Learned estimates of DFT results for known or invented materials:

According to ML-r2SCAN+rVV10, titanium nitride fluoride (TiNF) (Pmmn) has a max. phononic bandgap width of 0 1/cm.
At the ML-DFT (r2SCAN) level, CaMgRh2O5 (R3m) shows a max. phononic bandgap width of 6 1/cm.
According to ML-DFT (r2SCAN), CrTiN (P4/nmm) has a max. phononic bandgap width of 92 1/cm.
According to ML-r2SCAN+U, Y3ScNb2Sb2O14 (P213) has a max. phononic bandgap width of 48 1/cm.
At the ML-DFT (r2SCAN) level, Sr2CuGaO5 (Cmc21) shows a max. phononic bandgap width of 8 1/cm.
At the ML-r2SCAN+rVV10 level, CaMg3O4 (P-421m) shows a max. phononic bandgap width of 10 1/cm.
According to ML-DFT (r2SCAN), NaAg7Ta8O24 (Pm) has a max. phononic bandgap width of 81 1/cm.
At the ML-DFT (r2SCAN) level, K2InGaSn4 (P21/c) shows a max. phononic bandgap width of 6 1/cm.
According to ML-DFT (r2SCAN), gallium arsenate (GaAsO4) (I-4) has a max. phononic bandgap width of 290 1/cm.
At the ML-DFT (r2SCAN) level, Cu2HgSnS4 (Pmn21) shows a max. phononic bandgap width of 61 1/cm.
At the ML-DFT (r2SCAN) level, KCa12Ru4O18(SO4)2F (R-3m) shows a max. phononic bandgap width of 200 1/cm.
According to ML-DFT (r2SCAN), Y2Fe3B6 (Cmmm) has a max. phononic bandgap width of 99 1/cm.